WSi₂N₄ monolayer/Au (111) interface | ML-r2SCAN+rVV10 | unrelaxed separation energy per unit area 0.49 J m-2
monolayer WSSe (S side down) on ZrSiTe | ML-r2SCAN+rVV10 | unrelaxed separation energy per unit area 0.28 J m-2
BiOBr monolayer/NbS₂ interface | ML-r2SCAN+rVV10 | unrelaxed separation energy per unit area 0.23 J m-2
monolayer Sb2Te3 on Ti(10-10) | ML-r2SCAN+rVV10 | unrelaxed separation energy per unit area 4.86 J m-2